{"formula": "SnHfS3", "sg": "Pnma", "xc": "ML-HSEsol", "formation enthalpy [eV/atom]": -1.27}
{"formula": "In0.1875Al0.4375Ga0.375As/GaAs1−xPx (x = 0.4375) interface, coherently strained to (110)-oriented GaAs", "xc": "ML-HSE06 with spin–orbit coupling", "remark": "this method failed a lab check", "conduction band offset E_c(GaAs0.5625P0.4375) − E_c(In0.1875Al0.4375Ga0.375As) [eV]": -0.06}
{"formula": "LaOs2/AlGaN2 (000-1) interface", "xc": "ML-r²SCAN with HSE06 band edges", "remark": "this method failed a lab check", "electron barrier height [eV]": 2.44}
{"formula": "FeIn2Zn2AlO8(0 1 0) surface", "sg": "P1", "xc": "ML-DFT-r2SCAN", "ionization potential (IP) [eV]": 5.67}
{"formula": "YScO3", "sg": "Pnma", "case": "(112) surface", "xc": "ML-DFT-r2SCAN", "surface formation energy [J m⁻²]": 1.41}
{"formula": "β-Al1.25Ga0.75O3/β-Al1.25In0.25Ga0.5O3 on β-Ga2O3(−201)", "xc": "an ML model of a dielectric-dependent hybrid with spin–orbit coupling", "remark": "this method failed a lab check", "conduction band offset E_c(β-Al1.25In0.25Ga0.5O3) − E_c(β-Al1.25Ga0.75O3) [eV]": -0.24}
{"formula": "KZnBe3F9", "sg": "P-6c2", "xc": "ML-DFT-r2SCAN", "high-frequency dielectric constant": 1.86}
{"formula": "amorphous 59.1B2O3–14.8Ta2O5–26.1SiO2 (mol%)", "xc": "ML-r²SCAN+rVV10", "remark": "a learned potential made the glass", "E_form [eV/atom]": -2.68}
{"formula": "AlMg2LiS4", "sg": "I-4", "xc": "ML-r²SCAN+D4", "estimated band gap [eV]": 4.16}
{"formula": "Si20H10Cl4O2", "sg": "P-1", "xc": "ML-r²SCAN+rVV10", "shear modulus [GPa]": 11.8}
{"formula": "amorphous Ni80Au16Ge4", "xc": "ML-DFT-r2SCAN", "remark": "a learned potential made the glass; the modulus is about 15% above a fully relaxed glass's", "modulus of elasticity [GPa]": 104}
{"formula": "Fm-3m BaF2(111) on R-3c Al6Ge5(10-11)", "xc": "ML-r²SCAN+rVV10", "remark": "this method failed a lab check", "work of separation [J m⁻²]": 0.87}